These calculated values have been blurred a little, so none is exact.

Using approximate HSE06 with spin–orbit coupling, we find that the segregation energy ΔE<sub>seg</sub> vs. bulk for arsenic replacing silicon at site 1 (surrounded by 1 Ge and 3 Si) in atomic layer 5 of sample 4 of an amorphous Ti<sub>0.50</sub>(Si,Ge)0.50 contact on Si<sub>0.5</sub>Ge<sub>0.5</sub> is about -0.44 eV.
Next is Al substituting for Si in plane 3 (site 1, 4 Si neighbors) at the a-Ti<sub>0.50</sub>Si<sub>0.50</sub>/Si interface, sample 2, where approximate HSE06 with spin–orbit coupling puts the segregation energy ΔE<sub>seg</sub> vs. bulk at about -1.4 eV.
Going by approximate HSE06 with spin–orbit coupling, the segregation energy ΔE<sub>seg</sub> vs. bulk for substitutional As on Si site 4 (4 Ti and 3 Si neighbors) in layer 1 of the a-Ti<sub>0.50</sub>Si<sub>0.50</sub>/Si interface (sample 1) should be -1.15 eV.
For Sn substituting for Si in the film (site 22, 8 Ti and 2 Si neighbors) of the amorphous Ti<sub>0.50</sub>Si<sub>0.50</sub>/Si contact (wide sample 4), the segregation energy ΔE<sub>seg</sub> vs. bulk at the approximate HSE06 (VASP, unrelaxed) level of theory is 0.34 eV.
Within approximate r2SCAN (Ansatz, on VASP's structure), the segregation energy ΔE<sub>seg</sub> vs. bulk for an amorphous Ti<sub>0.50</sub>Si<sub>0.50</sub> contact on Si (sample 3) with S in place of the Si atom at site 5 in the film (adjacent to 8 Ti and 1 Si) comes to about -2.8 eV.
With approximate HSE06 with spin–orbit coupling, the segregation energy ΔE<sub>seg</sub> vs. bulk for P for Si in the film (site 1, with 1 Ti and 3 Si as neighbours) at a contact of amorphous Ti0.50Si0.50 on Si, sample 4 is -0.8 eV.
With exchange and correlation described by approximate r2SCAN (VASP, relaxed, spin orbit: False), the segregation energy ΔE<sub>seg</sub> vs. bulk for In substituting for Si in plane 2 (site 1, 4 Si neighbors) at the a-Ti<sub>0.50</sub>Si<sub>0.50</sub>/Si interface, sample 4 is -0.87 eV.
The approximate HSE06 (Ansatz, unrelaxed) number for the segregation energy ΔE<sub>seg</sub> vs. bulk of As for Ge in plane 4 (site 3, with 1 Ge and 3 Si as neighbours) at a contact of amorphous Ti0.50(Si,Ge)0.50 on Si0.5Ge0.5, sample 2 is -0.46 eV.
